Estimates, from a fitted model

For each compound: ML-estimated electrical resistivity [microhm-centimetres]; ML-estimated highest zone-centre phonon frequency [cm⁻¹]; ML-estimated elastic modulus [gigapascals]; ML-estimated total thermal conductivity [W m⁻¹ K⁻¹]
Zn3Tl2 31, 151, 28.6, 24.5
Sn2Cu5MgGd11 140, 200, 63, 4.11
Co3Ge2Se2 300, 326, 148, 2.25
W2SiC 42, 648, 361, 29.1
Ni2CaSb2 26, 234, 76, 30.3
Ho0.7V0.3 150, 202, 64, 1.65
PrN2 (I4/mmm, #139) 120, 1223, 176, 10.0
Ir3Ga7Yb 110, 272, 137, 8.6
Ti0.82Mg0.18N 50, 640, 444, 26.8
Ru2As 170, 297, 203, 5.9
PtInNd 78, 176, 93, 11.0
RhHfSi2 110, 434, 246, 10.2
CeMn0.88Si1.12 190, 364, 106, 3.61
Tb3HfBi5 100, 157, 77, 8.2
RuTi9 120, 291, 123, 9.0
ZnB6Ru4 39, 756, 326, 30.5